ML estimates for real and hypothetical materials (not first-principles results).

Calculations on Ag5Hf2F13 (P1) with ML-r2SCAN+rVV10 yield an average electron effective mass of 0.6 mₑ.